Surrogate-model predictions

4H-SiC (space group P63mc), Ga on C's site next to interstitial H by ML-HSE (remark: shallow levels aren't counted) => transition level ε(0/2-) measured from the VBM 2.72 eV
MgO (space group Fm-3m), Cl migration by the vacancy mechanism, rock-salt, on O's site, paired with a vacancy of O, charge +1 by ML-HSE => migration barrier 4.66 eV